Machine-learning estimates, not calculations

ML-estimated HSE06 run on Si2N2O (Cmc21), Se hopping via vacancies, orthorhombic, on N's site, paired with a vacancy of N, charge +2 finished: hopping barrier for long-range diffusion = 4.74 eV
ML-HSE06 run on rhombohedral LiTaO3, interstitially diffusing As with charge -1 finished: migration barrier = 0.7 eV
estimated HSE06 run on SiC (F-43m), diffusing In interstitials in the +3 charge state, 3C finished: energy barrier for diffusion (excluding formation) = 3.36 eV
surrogate r2SCAN run on GeO2 (P42/mnm), Fe migration by the vacancy mechanism, rutile, on Ge's site, paired with a vacancy of Ge, charge 0 finished: migration barrier = 3.01 eV
ML-predicted HSE06 run on ZrO2 (P42/nmc), +2 state of Ag(i), tetragonal finished: diffusion barrier = 1.9 eV
surrogate r2SCAN run on La2O3, Nb_int with charge +5, hexagonal finished: migration energy = 1.76 eV
ML-predicted r2SCAN run on ZnO (P63mc), mobile interstitial Ar in charge state 0, wurtzite finished: long-range migration barrier = 0.73 eV
ML-estimated r2SCAN run on YOF, Au_i(-1), rhombohedral finished: hopping barrier for long-range diffusion = 1.46 eV
surrogate r2SCAN run on ZnSe, Cr_i with charge 0, zinc-blende finished: kinetic barrier to long-range diffusion = 0.67 eV
surrogate HSE06 run on zinc-blende GaSb, Ti on interstitial sites [+1] finished: diffusion barrier = 1.37 eV
ML-estimated HSE06 run on C, As interstitial in charge state +1, diamond-cubic finished: migration energy = 4.03 eV
estimated r2SCAN run on In2O3 (Ia-3), Ge on interstitial sites with charge +2, bixbyite finished: migration energy = 1.23 eV
estimated r2SCAN run on fluorite-type NiSi2, F interstitial finished: hopping barrier for long-range diffusion = 0.73 eV
ML-predicted HSE06 run on WSe2 (P63/mmc), +2 state of the Si interstitial, bulk 2H finished: energy barrier for diffusion (excluding formation) = 1.26 eV
ML-r2SCAN run on Al2O3 (R-3c), Ba_Al bound to a nearest-neighbour Al vacancy, q = -4, corundum finished: migration barrier = 2.91 eV
estimated r2SCAN run on monoclinic HfO2, Ru on interstitial sites [+2] finished: energy barrier for diffusion (excluding formation) = 3.7 eV
surrogate HSE06 run on HfSiO4, -2 state of interstitial Ar, zircon-type finished: rate-limiting migration barrier = 0.58 eV
surrogate HSE06 run on wurtzite GaN, Co on interstitial sites carrying total charge +3 finished: kinetic barrier to long-range diffusion = 2.29 eV
ML-estimated HSE06 run on GaAs, P on the As site paired with a As vacancy with charge -2, zinc-blende finished: migration energy = 2.52 eV
surrogate r2SCAN run on TiSi2, Ca_Si-V_Si pair, C54 finished: migration barrier = 1.83 eV
ML-estimated r2SCAN run on TiO2 (P42/mnm), interstitial Ta atom with charge +3, rutile finished: kinetic barrier to long-range diffusion = 1.74 eV
estimated HSE06 run on InGaZnO4 (P2/m), Re_int in the +2 charge state, ordered crystalline finished: energy barrier for diffusion (excluding formation) = 1.34 eV
estimated r2SCAN run on cubic BN, interstitial Pt [+2] finished: energy barrier for diffusion (excluding formation) = 2.68 eV
estimated r2SCAN run on rock-salt ZrN, Ga_Zr–V_Zr complex finished: migration barrier = 3.81 eV